formula; symmetry; system; theory; remark; result
Rh₂Ga₉(111) slab; P2₁/c, no. 14; -; ML-BEEF-vdW, on RPBE's structures; -; adsorption energy of H by BEEF-vdW -0.08 eV
Cmc21 K2S3(110) on P42/mnm GeO2(110); -; -; ML-r²SCAN+rVV10 with HSE06 band edges; -; valence offset (film less substrate) 2.94 eV
cubic PbTe(100)/tetragonal Zr₃Ge(100) interface; -; -; ML-r²SCAN+rVV10; this method failed a lab check; work of separation 2.16 J/m²
junction between In₀.₅₆₂₅Al₀.₁₈₇₅Ga₀.₂₅P and InₓAl₁₋ₓP (x = 0.375), (001) orientation, at the in-plane lattice constant of GaAs; -; -; ML-HSE06 + spin-orbit coupling; this method failed a lab check; hole barrier from the first layer into the second 0.23 eV
Co(0001) in contact with α-silicon nitride-structured Si₃N₄(101̄0); -; -; ML-r²SCAN+rVV10 with HSE06 band edges; -; electron barrier 3.98 eV
MgCuAl₄(130) slab; Cmcm, no. 63; -; ML-r2SCAN; -; surface energy 0.97 J/m²
SiSnTeS₃; R3m, no. 160; -; ML-HSE06; -; predicted band gap 0.40 eV
Lu2HgO4; C2/m; -; ML-r2SCAN; -; predicted band gap 2.56 eV
Bi₂Ge₃Pa₆; R3m, no. 160; interchange of one Bi atom and one Ge atom, charge: 0; ML-r²SCAN+rVV10; -; energy to exchange two nearby atoms -0.12 eV
AgMg(110) in contact with CdF₂(110); -; -; ML-r²SCAN+rVV10 with HSE06 band edges; -; electron barrier 0.05 eV
tetragonal Ba₃SiO₅(112)/orthorhombic Sr₃Sn₂O₇(100) interface; -; -; ML-r²SCAN+rVV10; this method failed a lab check; work of separation 1.01 J/m²
Ca3Mg3Al2As6; R32; -; ML-r2SCAN; without LO-TO splitting; highest zone-center phonon 367 cm⁻¹
TiCoCuAl; F-43m; -; ML-r²SCAN, quasi-harmonic to first order; -; mean linear thermal expansion at 300 K by r2SCAN 10.1 10⁻⁶/K
tetragonal MnF₂(100) on top of cuprite Cu₂O(110); -; -; ML-r²SCAN+rVV10 with HSE06 band edges; -; valence offset (film less substrate) -1.62 eV
Ga₄Bi₃As; R3m, no. 160; -; ML-r²SCAN+rVV10; -; plasma frequency 0.96 eV
Li₂TiMoO₆; C2, no. 5; -; ML-r2SCAN; -; formation energy -2.57 eV per atom
MoTe₂ monolayer/Sn(101); -; -; ML-r²SCAN+rVV10 with HSE06 band edges; this method failed a lab check; electron barrier 0.57 eV
rhombohedral Sb(011̄5)/cubic RbH(100) interface; -; -; ML-r²SCAN+rVV10 with HSE06 band edges; this method failed a lab check; electron barrier 3.14 eV
β-Al1.5Ga0.5O3/β-Ga2O3 on β-Al0.75In0.25GaO3(010); -; -; an ML model of a dielectric-dependent hybrid + spin-orbit coupling; this method failed a lab check; hole barrier from the first layer into the second -0.14 eV
Al₃In deposited on ZrO₂; -; -; ML-r2SCAN; a learned potential made the glass; unrelaxed work of separation 1.77 J/m²
ZnCd₃S₄; R3m, no. 160; Zn antisite on the S site; ML-DD-RSH-CAM; further charges may be stable; transition level above valence band (+1/0) 2.32 eV
TiZn₂ deposited on Si(110), with Sc segregation; -; -; ML-r²SCAN with HSE06 band edges; this method failed a lab check; electron barrier 0.27 eV
Ba₄ZnIn(210) slab; P4/mmm, no. 123; -; ML-RPBE; -; adsorption energy of H by RPBE -0.42 eV
Sc₅Si₃ deposited on α-Ga₂O₃(0001); -; -; ML-r²SCAN with HSE06 band edges; this method failed a lab check; electron barrier -0.08 eV